Output of a DFT surrogate for materials that may not exist (not first-principles results)

When PdSb on Ge(111) is calculated with ML-r²SCAN with HSE06 band edges (remark: this method failed a lab check), the n-type Schottky barrier is 0.65 eV.
When the Si(111)–V2B3 interface, with interfacial Mo is calculated with ML-r²SCAN with HSE06 band edges (remark: this method failed a lab check), the n-type Schottky barrier is 0.54 eV.